Output of a DFT surrogate for known or invented materials (not first-principles results)

We ran ML-r2SCAN+rVV10 on an Y (0001) coating on ReB2 (10−10) (rhenium diboride structure) (remark: this method failed a lab check) and found that its work of separation is 4.28 J/m2.